Estimates, from a fitted model

compound | ML-estimated shear modulus [GPa]
CsZr₂F₉ = 13
TmMn₂ = 53
ZrMnMo = 59
MnSi4Dy2Ir4 = 90
AlCr5B8C2 = 170
HfCuRu = 73
YbF₂ = 38
MnMo₂ = 90
Ti₆AlSiS₄ = 74
Zr₀.₃₉V₁.₆₁B₂₀.₂ = 190
SbHO₂ = 15
ZnTiNi₂Bi₂ = 42
Ho2TeO5 = 48
V₀.₉Nb₀.₁ = 43
CaLa2O4 = 53
Nd2SrY2S7 = 34
Mg₀.₉Li₀.₁ = 20
K2O0.2S0.8 = 11
Cs₀.₈₅Rb₀.₁₅ = 0.78
Bi2Au5Br21 = 5.1
GdNi₄Te = 47
Ti₃Si₀.₈Ge₀.₂C₂ = 140
Bi₂BaAl₂O₇ [I4/mmm] = 31
FeP₂H₆NO₈ = 22
Fe2GaZr2 [Cmmm] = 60
Fe₂O [Pn3̄m] = 37
Sb0.9Bi8.1S6O7.5 = 28
V₀.₉₆Ga₀.₀₄ = 47
Ga₀.₁₂Cu₂Ge₀.₈₈Se₃ = 22
La₅SiPb₃ = 25
SbCrS4 = 25
TiVN = 130